Approximate values from a learned model for materials that may not exist (not simulated directly):

Calculations on MnRhPd in P3m1 with ML-r2SCAN yield an imaginary part of the dielectric constant due to interband transitions at 3 eV of 15.2.